A fitted model's guesses.

With ML-r2SCAN+rVV10, we obtain for the La3ZrGa5(10-11) surface [P63/mcm, No. 193] a surface energy σ of 1.26 J m-2.

Calculations on the (110) surface of SnSi [F-43m] (from the bulk band edges) with ML-r2SCAN yield an ionization energy of 4.79 eV.

Calculations on O vacancy hopping in La2SnO4 [Cmce, No. 64] (ion charge: -2, path: the easiest) with ML-HSE06 on a learned potential's paths yield a migration barrier of 0.58 eV.

With ML-r2SCAN, we obtain for Ta3N [C2221, No. 20] a formation energy per atom of -0.74 eV atom⁻¹.

With ML-r2SCAN+rVV10, we obtain for cubic ScB12 (100)/rhombohedral ZnGeO3 (0001) (remark: this method failed a lab check) a work of separation W_sep of 1.62 J m-2.

Calculations on amorphous In0.05As0.32Se0.12S0.51 with ML-r2SCAN with HSE06's shift (remark: a learned potential made the glass; this method failed a lab check) yield an estimated optical band gap Eg from the Tauc plot of 1.90 eV.

Calculations on amorphous P8Zn92 with ML-r2SCAN+rVV10 (remark: a learned potential made the glass) yield a ΔE_form of 0.05 eV atom⁻¹.

Calculations on amorphous Se0.76S0.24 with ML-r2SCAN (remark: a learned potential made the glass) yield a static relative permittivity εr of 7.00.

With ML-RPBE, we obtain for the RuMg3(11-20) surface [P63/mmc, No. 194] a RPBE ΔE_ads(*H) of -0.52 eV.

Calculations on As vacancy in Zn2ScAsO6 [C2/c] with ML-r2SCAN with HSE06 band edges (remark: further charges may be stable) yield an acceptor ionization energy (0/−1) of 1.80 eV.

Calculations on N-site S in Mg2GaAsN4 [I-4, No. 82] with ML-r2SCAN with HSE06 band edges (remark: further charges may be stable) yield an E(+1/0) - E_VBM of 3.12 eV.

Calculations on Ca3Sn2Si3N6 [Pmc21, No. 26] with ML-HSEsol yield a formation energy per atom of -1.01 eV atom⁻¹.

With ML-r2SCAN, we obtain for the Ag2CdGeS4(102) surface [I-42m, No. 121] an ionization energy of 5.87 eV.

Calculations on the FrAl5S8(001) surface [C2/m, No. 12] with ML-r2SCAN+rVV10 yield an ionization energy of 4.26 eV.

With ML-r2SCAN with HSE06 band edges, we obtain for Hf-site Al in Cu2HfTe3 [C2/m, No. 12] (remark: further charges may be stable) an acceptor ionization energy (0/−1) of 0.00 eV.

Calculations on the a-Ti0.8Mg0.2O1.54N0.17/SiGe insulator-semiconductor interface with ML-r2SCAN with hybrid band edges (remark: a learned potential made the glass; this method failed a lab check) yield a conduction band offset (CBO, barrier for electrons) of 0.53 eV.

With ML-r2SCAN, we obtain for Ta0.63Ni0.2Al0.17 glass (remark: a learned potential made the glass; the modulus is about 15% above a fully relaxed glass's) an elastic modulus of 150 GPa.

With ML-r2SCAN+rVV10 with HSE06 band edges, we obtain for Pm-3n V3Si(100) on P63/mmc BN(0001), fit 2 (remark: this method failed a lab check) an n-type SBH of 2.01 eV.

Calculations on La4Rh3 on a Cd2SeTe (001) substrate with ML-r2SCAN yield a specific interfacial energy of -1.58 J m-2.

Calculations on the Ca3Ga4Ge2(201) surface [C2/m, No. 12] with ML-r2SCAN yield a surface energy σ of 0.87 J m-2.

With ML-r2SCAN, we obtain for Ag2InGaSe4 [I-4, No. 82] a high-frequency dielectric constant of 8.1.

Calculations on the ZrNbIr(100) surface [Imma, No. 74] with ML-r2SCAN yield a surface energy σ of 2.46 J m-2.

Calculations on Ga(010) on Al2O3(100) (β-gallia structure) with ML-r2SCAN+rVV10 with HSE06 band edges yield an n-type SBH of 3.32 eV.

With ML-r2SCAN, we obtain for a neutral N vacancy in CoTi2WN5 [C2/m, No. 12] (μ_N at the N-rich limit) an E_f of 1.36 eV.